The numbers that follow are not calculations or measurements: all are machine-learned estimates of what the specified method would give. Some random noise has been added.

The pairing energy (isolated neutral defects minus neutral pair, positive if bound) obtained with ML-estimated HSE06 for ML WS₂ in which the W vacancy has captured a single sulfur adatom is 1.5 eV.
Checked the ML-estimated HSE06 association energy (energy released on pairing, with all species neutral) for a defect pair in ML WS₂ with one lanthanum atom in place of a host W atom next to one oxygen atom adsorbed on the sheet and got 1.2 eV.
The value we adopt for the ML-estimated HSE06 binding energy (positive if they attract) (between neutral defects) of a Mn-for-B substitution complexed with Ti in an interstitial position in zinc-blende boron nitride is 1.6 eV.
Our ML-estimated HSE06 estimate of the pair binding energy (neutral pair from neutral constituents, positive means attraction) for Bi on O's site next to C on O's site in β-Ga2O3 (C2/m) is 1.1 eV.
The predicted defect-pair binding energy for the In_Mo substitutional defect next to the antimony-on-Mo substitution in ML MoS₂ (remark: all defects neutral), using ML-estimated HSE06, is 1.5 eV.
